crystalline PbAu deposited on amorphous Al2O3 was studied in ML-r2SCAN meta-GGA (remark: a learned potential made the glass), where its unrelaxed W_ad equals 0.3 J/m2.